Estimates, from a fitted model

Columns: ML-estimated formation enthalpy [eV/atom]; ML-estimated volume per atom V₀ [Å³ per atom]
C₆Br₁₀O₇, -0.43 23
LiTmO2, -3.3 12.4
RbTl₂CdBr₅, -1.2 33
C₆Br₆, 0.10 21
Nb₀.₈C₀.₂N₁.₀₆, -1.0 10.2
Mg₁.₀₇Ga₁.₆₉In₀.₂₅O₄, -2.5 10.6
Sr3P2, -1.2 31
H₂PtO₂, -0.73 9.3
Te₂Mo₃O₇Br₁₀, -1.1 25
LuWI3Cl6, -1.2 32
Eu2Hf2O7, -3.7 13.3
Ce₂TeSe₂, -2.1 30
SmTi2, -0.02 22
Ir₂TiIn, -0.62 15.5
ScH3 (R-3c), -0.51 7.8
MnIr₂, -0.21 13.9
CsTeCl₅ (Pnma, orthorhombic), -1.2 32
Li₉Y₂Co₂Ge₁₂C₄, -0.31 15.0
Li6Ga2SF16, -2.9 11.1
ScLa₄Co, -0.15 30
ScTi₃, -0.06 19.0
YBrO, -3.3 20
K₂LiYCl₆, -2.4 26
BaMgBH₇, -0.41 11.1
CaSn₂, -0.51 29
KP(CsO2)2, -2.5 19.6
Ho₁.₈₈Tb₀.₁₂Se₃, -2.1 25
OsAl₃, -0.48 15.6
Se₆I₂O₁₁, -0.75 17.5
K₃Si, -0.04 44
S7Si2Tb2, -1.5 22
SiTe₃, -0.11 33